# Output of a DFT surrogate for real and hypothetical materials

ML-r2SCAN+rVV10 with HSE06 band edges run on Pd(111) on BaSO4(001) finished: n-SBH = 4.7 eV
ML-r2SCAN+rVV10 with HSE06 band edges run on CoAl(110) on YAlO3(010) finished: n-SBH = 3.8 eV
ML-r2SCAN+rVV10 with HSE06 band edges run on Tl(0001) on layered boron nitride-type BN(0001) finished: n-SBH = 2.3 eV
ML-r2SCAN+rVV10 with HSE06 band edges run on Cr(110) on V2O5(001) finished: n-SBH = 0.3 eV